Machine-learning estimates, not calculations

Crystal; System; Method; Remark; Transition level (8+/7+) above Ev [eV]
monoclinic hafnium(IV) oxide; Co–Si defect pair (Co_i–Si_O); estimated HSE; shallow levels aren't counted; 1.52